These calculated values have been blurred a little, so none is exact

We ran approximate r²SCAN on the Ge–vacancy pair moving on the Si sublattice in 4H-silicon carbide (net charge 0, unpaired electrons: 2) and found that its migration barrier (at least along [2 1 0]) is 4.19 eV.
When interstitial Zr (Zr$_\text{i}$) diffusion in germanium (Ge) (doubly positive, unpaired electrons: 2) is calculated with approximate r²SCAN, the migration barrier (in all three dimensions) is 1.39 eV.
We ran approximate r²SCAN on P migration by the interstitial mechanism in GaAs (F-43m) (zinc-blende, charge +1) and found that its migration barrier (in all three dimensions) is 1.3 eV.
We ran approximate r²SCAN on the Sn–vacancy pair moving on the C sublattice in diamond-cubic carbon (doubly negative) (remark: r2SCAN's barrier changed by -0.90 eV from the smaller supercell to the larger, so it may not be converged in the cell's size) and found that its migration barrier (in all three dimensions) is 9.97 eV.
We ran approximate r²SCAN on the P–vacancy pair moving on the As sublattice in ordered zinc-blende In$_{0.5}$Ga$_{0.5}$As (singly positive) and found that its migration barrier (within the (0 0 1) plane) is 2.64 eV.
We ran approximate HSE on interstitial P (P$_\text{i}$) diffusion in θ-alumina (net charge +5) (remark: r2SCAN's barrier changed by +0.41 eV from the smaller supercell to the larger, so it may not be converged in the cell's size; In r2SCAN a form with the displaced host atom further from the guest, or the host further rearranged, lies up to 0.6 eV below the lowest compact form) and found that its migration barrier (along [0 1 0]) is 3.17 eV.
When As migration by the vacancy mechanism in InP (F-43m) (zinc-blende, on P's site, paired with a vacancy of P, charge +1) is calculated with approximate r²SCAN, the migration barrier (in all three dimensions) is 2.75 eV.
When interstitial B (B$_\text{i}$) diffusion in rhombohedral yttrium oxyfluoride (triply positive) is calculated with approximate HSE (remark: In r2SCAN a form with the displaced host atom further from the guest, or the host further rearranged, lies up to 0.2 eV below the lowest compact form; In r2SCAN the search met a form with two or more host atoms on other elements' sites, 1.2 eV under the path's top), the migration barrier (within the (0 0 1) plane) is 1.09 eV.